| crystal | space group | system | theory | remark | result |
|---|---|---|---|---|---|
| monoclinic GeO8Sr6 | C2/m, no. 12 | - | ML-r2SCAN | without LO-TO splitting | highest-frequency Γ mode without LO–TO splitting 559 1/cm |
| monoclinic cesium gallium selenide CsGaSe3 | P21/c, no. 14 | - | ML-DD-r2SCANH with spin-orbit coupling | - | predicted energy gap 3.5 eV |
| tetragonal Cu2NY2 | P4/mbm, no. 127 | - | ML-r2SCAN | - | unscreened plasma frequency 3.5 eV |
| hexagonal intermetallic LuCuMg | P63/mmc, no. 194 | neutral Cu vacancy (V(Cu)), Cu-rich regime | ML-r2SCAN | - | defect formation enthalpy ΔH_f 0.8 eV |